Estimates for ideal, clean interfaces

Within ML-predicted r²SCAN+rVV10, YI$_{3}$ (0001) [R$\bar{3}$] covered by CaWO$_{4}$ (112) [I4$_{1}$/a] is found to have a work of separation of 0.24 J/m². Within ML-predicted r²SCAN+rVV10, I-4 Ni3P(110) on P4/mmm TiAlN2(001) [rock salt (100)] is found to have a work of separation of 3.06 J/m². Within ML-predicted r²SCAN+rVV10, P42/nmc ZrO2(100) on R-3 MgPdF6(01-12) is found to have a work of separation of 0.86 J/m². Within ML-predicted r²SCAN+rVV10, CaSnO$_{3}$ (100) [Pnma] covered by MgGeN$_{2}$ (010) [Pna2$_{1}$] is found to have a work of separation of 1.69 J/m². W$_{2}$C (010) [Pbcn] covered by NiGe (001) [Pnma] was studied in ML-predicted r²SCAN+rVV10, where its work of separation equals 3.47 J/m². Within ML-predicted r²SCAN+rVV10, RuO$_{2}$ (100) [P4$_{2}$/mnm] covered by Cu$_{3}$Al (100) [Pmmn] is found to have a work of separation of 2.65 J/m². Within ML-predicted r²SCAN+rVV10, Pnma Pt2Ge3(201) on I4/mmm In(001) is found to have a work of separation of 1.53 J/m². MnPd (001) [P4/mmm] covered by ThN (100) [Fm$\bar{3}$m] was studied in ML-predicted r²SCAN+rVV10, where its work of separation equals 2.52 J/m².